1. CuMg2AlSe4 (Pmn21), carriers: holes: ML-HSE06 with spin-orbit coupling where it matters, averaged at 300 K, over all directions HSE06 mean hole effective mass m_h* 2.01 m0
2. Zn2WO5 (P21212): ML-r²SCAN effective mass (holes) 3.4 m0
3. C19H15PO4 (P-1): ML-r2SCAN+rVV10 effective mass (holes) 11.2 m0
4. AlCaNaAs₂ (Cmc2₁, no. 36): ML-r2SCAN+rVV10 effective mass (holes) 0.57 m0
5. Pd₉Ga₂La₈SrSe₁₆ (Cc, no. 9): ML-r²SCAN effective mass (holes) 1.58 m0
6. NiCdBa₂O₄ (P2₁/c, no. 14): ML-r2SCAN+U effective mass (holes) 3.24 m0
7. NH4NbO2(SeO4)·3H2O (P21): ML-r2SCAN+rVV10 effective mass (holes) 16.1 m0
8. ZnTeF₆ (P2₁/c, no. 14): ML-r²SCAN effective mass (holes) 2.10 m0